At the ML-r²SCAN and HSE06 level, trigonal Bi₂CeK₃ (space group P3̄m1, no. 164) shows an electronic permittivity of 8.